Compound & Method & Remark & Electron barrier [eV] \\
\hline
TiSi$_2$(010) [Cmcm]/SrPo(100) Schottky contact & ML-r2SCAN+rVV10 with HSE06 band edges & this method failed a lab check & 0.53 \\
R32 Ni3Se2(10-11) on F-43m BN(100) & ML-r2SCAN+rVV10 with HSE06 band edges & this method failed a lab check & 3.75 \\
Ta$_3$AlC$_2$(0001)/rhombohedral Ga$_2$O$_3$(0001) Schottky contact & ML-r2SCAN+rVV10 with HSE06 band edges & this method failed a lab check & 0.38 \\
Fm-3m PtSn2(111) on P-3m1 La2O3(01-11) & ML-r2SCAN+rVV10 with HSE06 band edges & this method failed a lab check & 2.21 \\
Pm-3m PdCu3(110) on I222 Ag2BaSnS4(100) & ML-r2SCAN+rVV10 with HSE06 band edges & this method failed a lab check & 1.08 \\
Pm-3m YPd3(110) on C2/m In2Si2O7(010) & ML-r2SCAN+rVV10 with HSE06 band edges & this method failed a lab check & 0.84 \\
I4/mmm TiH2(101) on P42/mnm GeO2(100) & ML-r2SCAN+rVV10 with HSE06 band edges & this method failed a lab check & 0.06 \\
SrPd$_2$(111)/SrBiO$_3$(10$\bar{1}$) Schottky contact & ML-r2SCAN+rVV10 with HSE06 band edges & this method failed a lab check & 0.00 \\
NbSe$_2$(0001)/SnWO$_4$(010) Schottky contact & ML-r2SCAN+rVV10 with HSE06 band edges & this method failed a lab check & 1.14 \\
ScPt(110)/YScO$_3$(100) Schottky contact & ML-r2SCAN+rVV10 with HSE06 band edges & this method failed a lab check & 2.23 \\
Ni$_3$S$_2$(10$\bar{1}$1)/BaSnO$_3$(110) Schottky contact & ML-r2SCAN+rVV10 with HSE06 band edges & this method failed a lab check & -0.32 \\
Pm-3m VTc(110) on P-1 Te3SeO8(001) & ML-r2SCAN+rVV10 with HSE06 band edges & this method failed a lab check & 1.63 \\
Mg(0001)/Li$_2$Se(111) Schottky contact & ML-r2SCAN+rVV10 with HSE06 band edges & this method failed a lab check & 1.78 \\
Ti(10$\bar{1}$0)/ZnSe(110) Schottky contact & ML-r2SCAN+rVV10 with HSE06 band edges & this method failed a lab check & 0.46 \\
P63/mmc Hf(10-10) on P4/mbm RbAlF4(100), fit 2 & ML-r2SCAN+rVV10 with HSE06 band edges & this method failed a lab check & 2.19 \\
P-6m2 NbN(10-10) on Pm-3m Ca3SnO(110) & ML-r2SCAN+rVV10 with HSE06 band edges & this method failed a lab check & 0.76 \\
Pb(100)/Na$_3$As(10$\bar{1}$0) Schottky contact, coincidence cell 2 & ML-r2SCAN+rVV10 with HSE06 band edges & this method failed a lab check & -0.01 \\
LaRh(010)/cubic SnO(100) Schottky contact & ML-r2SCAN+rVV10 with HSE06 band edges & this method failed a lab check & 0.04 \\
WC(10$\bar{1}$0)/BaMg$_2$Sb$_2$(0001) Schottky contact & ML-r2SCAN+rVV10 with HSE06 band edges & this method failed a lab check & 0.58 \\
P42/mnm IrO2(110) on R-3m LiRhO2(0001) & ML-r2SCAN+rVV10 with HSE06 band edges & this method failed a lab check & 2.20 \\
Ta$_2$C(10$\bar{1}$0)/Ag$_2$ZnSiS$_4$(010) Schottky contact & ML-r2SCAN+rVV10 with HSE06 band edges & this method failed a lab check & 1.15 \\
ThNi$_2$(10$\bar{1}$1)/BeO(11$\bar{2}$0) Schottky contact & ML-r2SCAN+rVV10 with HSE06 band edges & this method failed a lab check & 4.63 \\
NbB(010)/CuCl(110) Schottky contact & ML-r2SCAN+rVV10 with HSE06 band edges & this method failed a lab check & 1.13 \\
V$_2$GaC(0001)/KLaS$_2$(0001) Schottky contact & ML-r2SCAN+rVV10 with HSE06 band edges & this method failed a lab check & 3.05 \\